Machine-learning estimates (not simulated directly)

ML-r²SCAN run on 79Al2O3-21La2O3 glass (mol%) (remark: a learned potential made the glass) finished: static dielectric constant = 12